Estimates, from a fitted model

For each compound: ML-estimated T_m [kelvin]; ML-estimated energy of formation [eV/atom]; ML-estimated thermal conductivity [W/(m K)]
Br6Rb3Y: 1008, -2.1, 0.69
NdScGe3O9: 1760, -2.7, 3.4
YO6 (No. 221): 654, -1.1, 2.1
KInCl4: 649, -1.7, 1.1
Li2MgGeS4: 1183, -1.2, 4.2
Be2CdF6: 1042, -3.2, 3.9
GaIBr6: 397, -0.55, 0.66
Ag5Ir6: 1614, 0.26, 40
Tl3CeCl6: 810, -1.7, 0.45
CsAlGeSe4 (No. 4): 1055, -1.0, 0.8
TaHg: 1659, 0.11, 26
BaClSn: 1069, -1.8, 10
TeBr (Aea2): 441, -0.24, 1.0
Sc2Ga3P5: 1502, -0.9, 6.7
SeI2O4: 544, -0.48, 1.5
EuNi: 1068, -0.21, 15
LaPd3Si: 1504, -0.9, 13
SnP4: 941, -0.09, 6.2
TmBiO3: 1682, -2.6, 1.5
Er26In9Mo8: 1472, -0.34, 4.2
InAs2P: 910, -0.12, 2.1
SrNi2HgS4: 1254, -0.9, 1.4
Ca2Ge3BaO9: 1612, -2.6, 2.1
HoS0.99O0.01: 2554, -2.3, 32